These calculated values have been blurred a little, so none is exact.

For reference, the approximate r2SCAN (Ansatz, on a learned potential's structure, grain ang: 15, mesh ang: 24, relaxed ang: 10) grain boundary segregation energy per defect for the O-doped Ir Σ11(113) GB (interstitial site 1) is -1.71 eV.
Evaluating the monovacancy formation energy for diffusion of the Zn_Pt-Vac_Pt complex in Pt (platinum) (Fm-3m, fcc) with approximate r2SCAN gives about 0.2 eV.
The approximate r2SCAN value of the monovacancy formation energy for diffusion of the Zr_Cu-Vac_Cu complex in Cu (copper) (Fm-3m, fcc) is about 0.9 eV.
The approximate r2SCAN functional places the most negative segregation energy for Ti in Pt at 500 K at about -0.46 eV.
Turning to Mg3La on a 6H-SiC(0001) substrate (remark: this method failed its lab check), the approximate r2SCAN with HSE06 band edges hole Schottky barrier amounts to 1.83 eV.
The approximate r2SCAN data give the 3D migration energy Em (upper bound) for iron interstitial migration in Al2O3 (aluminum(III) oxide) (R-3c, corundum, charge state +3, unpaired electrons: 1) (remark: 1 of the search's elastic bands or relaxations gave no result, which could hide a lower path; If the spin changes on the way, to 3 unpaired electrons, the barrier in r2SCAN in the smaller cell could be as low as 3.35 eV; If the spin changes on the way, to 5 unpaired electrons, the barrier in r2SCAN could be as low as 2.87 eV; In HSE06 the form with 5 unpaired electrons is 0.38 eV lower, and its own barrier is 2.80 eV) as 3.7 eV.
For interstitial Cu in α-Al2O3 (R-3c) (remark: the host may rearrange around Cu_i(-1)), approximate r2SCAN gives the metastable (−/0) defect level above the top of the valence band as 5.79 eV.
Density functional theory with approximate r2SCAN puts the impurity energy at the interface relative to the Si interior for Si0.5Ge0.5 on (001) Si with Sn substitution for either Ge or Si at the interface (1.69 × 10¹⁴ atoms per square centimeter) (remark: the alloy is an ordered stand-in) at about -0.07 eV.
In this work, the pair binding energy for neutral pair from neutral constituents (positive means attraction) for the silicon–bismuth complex (Si_i–Bi_Si) in elemental silicon-I at the approximate HSE06 level is about 0.29 eV.
In the approximate r2SCAN description of Ta with Ru in solid solution (700 K), the ΔG_seg (bulk → GB) is -0.01 eV.
Applied to the chlorine–aluminum complex (Cl_S–Al_Zn) in sphalerite (zinc monosulfide) (remark: Al_Zn–Cl_S(+2) is lower with its parts further apart; the host may rearrange around Al_Zn–Cl_S(0)), approximate HSE06 gives the (0/2+) defect level below the bottom of the conduction band as 0.8 eV.
Turning to the aluminum dopant replacing silicon at film site 5, next to 6 Ti and 2 Si atoms, in sample 1 of an amorphous Ti0.62Si0.38 contact to silicon, the approximate HSE06+SOC change in electron Schottky barrier height amounts to about 0.1 eV.
